Surrogate-model predictions:

Calculations on SiTeS glass (atomic ratio Si:Te:S = 51:28:21) with ML-r2SCAN+rVV10 (remark: a learned potential made the glass) yield a density (d) of 3.3 g/cm3.
Calculations on SrHCl [P4/nmm] with ML-r2SCAN yield a ΔEf of -1.8 eV atom⁻¹.